Surrogate-model predictions

compound  symmetry  system  method  remark  result
diamond cubic Si  Fd-3m  Si interstitial beside Ag on the Si site  surrogate HSE06  -  binding energy evaluated at the valence band's top 2.28 eV
monoclinic HfO2  -  C_Hf-Nb_Hf pair  surrogate HSE06  -  fixed-charge binding energy (q = -3) 0.38 eV
3C-SiC  -  Ru substituting C and migrating via a C vacancy [+2]  surrogate r2SCAN  -  migration barrier 5.91 eV
zinc-blende InP  F-43m  Ca_In-Zn_In pair  ML-HSE06  -  fixed-charge binding energy (q = 0) 0.13 eV
diamond-cubic Ge  Fd-3m  interstitial Na next to interstitial Na  ML-HSE06  -  binding energy of the complex formed via Na_i(+1) + Na_i(+1) + 2 e⁻ → Na_i–Na_i(0) -0.01 eV
α-quartz SiO2  P3221  O vacancy as a nearest neighbour of an interstitial Cu atom  ML-predicted HSE06  shallow levels aren't counted  ε(0/-1) − E_V 6.13 eV
β-Si3N4  -  Ti on Si's site next to Ti on Si's site  surrogate HSE06  shallow levels aren't counted  transition level above valence band (-1/-2) 4.19 eV
monoclinic ZrO2  -  F_i interstitial beside an In atom occupying a Zr site  surrogate HSE06  -  binding energy when E_F lies at mid-gap -0.02 eV
tetragonal SrTiO3  I4/mcm  one F atom in place of a host O atom in the first coordination shell of Cl occupying one O site  ML-predicted HSE06  -  binding energy (positive if they attract) (Fermi level at mid-gap) -0.09 eV
Nb  -  vacancy-mediated Al_Nb (V_Nb partner), bcc  surrogate r2SCAN  -  migration energy 1 eV
Y2O3  -  P(i)^-1, bixbyite  ML-r2SCAN  -  migration barrier 1.4 eV
CuAu-I ordered InGaAs2  -  interstitial Mn atom directly beside the Cu-on-In substitution, an ordered alloy  ML-estimated HSE06  -  complex binding energy, Cu_In(-1) + Mn_i(+2) → Cu_In–Mn_i(+1) 1.47 eV
rutile SnO2  -  nearest-neighbor pair of interstitial oxygen and carbon at an oxygen site  estimated HSE06  -  charge-neutral pair binding energy 3.42 eV
α-SnO  P4/nmm  nearest-neighbor pair of a Li_i interstitial and an extra, interstitial Fe atom  surrogate HSE06  -  fixed-charge binding energy (q = +1) 0.21 eV
hafnon, HfSiO4  -  diffusing W interstitials carrying total charge +1  ML-r2SCAN  -  long-range migration barrier 0.96 eV
wurtzite GaN  P63mc  F_N-Ga_i complex  ML-predicted HSE06  -  charge-conserving binding energy for F_N(0) + Ga_i(+1) + e⁻ → F_N–Ga_i(0) 1.93 eV
ZB GaAs  -  Sn on the Ga sublattice and an interstitial N atom side by side  surrogate HSE06  -  stabilization energy of the pair in Sn_Ga(+1) + N_i(-1) → Sn_Ga–N_i(0) 0.54 eV
BAs  F-43m  interstitial Re with charge 0, zinc-blende  estimated r2SCAN  -  long-range migration barrier 2.15 eV
Hf0.5Zr0.5O2 in hafnia's polar orthorhombic form, with Hf and Zr in alternate (001) planes  -  nearest-neighbor pair of a N atom at an interstitial site and a P atom occupying an O site  estimated HSE06  -  binding energy, neutral complex from neutral partners 1.86 eV
A-type La2O3  -  C occupying one O site adjacent to the K_i defect  ML-predicted HSE06  shallow levels aren't counted  +5/+3 transition level relative to the CBM (downward) 2.51 eV
GaSb  -  interstitial Ge in charge state +2, zinc-blende  ML-predicted HSE06  -  migration energy 1.16 eV
bixbyite In2O3  -  substitutional lithium on the indium sublattice next to substitutional zirconium on the indium sublattice  ML-estimated HSE06  -  binding energy for Li_In(0) + Zr_In(+1) → Li_In–Zr_In(+1) 0.29 eV
rutile GeO2  P42/mnm  Ca on Ge's site next to Ga on Ge's site  ML-predicted HSE06  shallow levels aren't counted  E(-1/-2) − E_VBM 1.44 eV
ZnTe  -  C_Te with a neighbouring V_Te in charge state -2, zinc-blende  ML-estimated HSE06  -  hopping barrier for long-range diffusion 2.19 eV